Values estimated by a neural network for real and hypothetical materials (not calculations)

tetragonal V$_2$PdZr$_2$ intermetallic in P4/nmm; ML-r²SCAN; Drude plasma energy ħΩ_p: 2.94 eV
tetragonal Ba$_2$Au$_3$Ga$_4$Sn intermetallic in P-4m2; ML-r²SCAN; Drude plasma energy ħΩ_p: 4.27 eV
La2Sc8Ag10IrRu in P-6m2; ML-r²SCAN; Drude plasma energy ħΩ_p: 2.69 eV
hexagonal Hf$_7$Ti$_4$CuRe$_4$Ag$_2$ in P-6m2; ML-r²SCAN; Drude plasma energy ħΩ_p: 2.62 eV
Fe4Si3Pd11Pt8Rh2 in P3m1; ML-r²SCAN; Drude plasma energy ħΩ_p: 3.65 eV
orthorhombic Sr$_3$CuZn$_2$ intermetallic in Cmmm; ML-r²SCAN; Drude plasma energy ħΩ_p: 4.56 eV
tetragonal C$_2$MgAg$_3$In$_4$ in P4/nmm; ML-r²SCAN; Drude plasma energy ħΩ_p: 5.11 eV
orthorhombic Sr$_3$SnGe$_3$ (strontium tin germanide) in Cmcm; ML-r²SCAN; Drude plasma energy ħΩ_p: 2.31 eV